Surrogate-model predictions for possibly hypothetical materials

formula & symmetry & functional & estimated band-gap energy [eV] \\
\hline
CsScUSe5 & Cmcm, orthorhombic & ML-HSE06 & 1.8 \\
C16F11N4O3Tc & P-1 & ML-HSE06 & 2.6 \\
PbB2NH8I2Br & P1, triclinic & ML-HSE06 & 3.4 \\
Sn2O(C4O4)·Cl2O & C2/m & ML-HSE06 & 3.1 \\
K2AcPu3O12 & C2/m, monoclinic & ML-HSE06 & 2.2 \\
Rb2Te3 & Immm, orthorhombic & ML-HSE06 & 1.0 \\
AgNiNbO4 & P4122, tetragonal & ML-HSE06 & 3.3 \\
Mg2Mn3V4Sb2O13 & P1 & ML-HSE06 & 1.8 \\
NaCuF2 & P4/nmm, tetragonal & ML-HSE06 & 2.5 \\
Cs3As3BrCl2F9 & P-1, triclinic & ML-HSE06 & 5.4 \\
K2ScAsS4 & P2/m, monoclinic & ML-HSE06 & 2.2 \\
NaCaLaWO6 & Pc, monoclinic & ML-HSE06 & 4.9 \\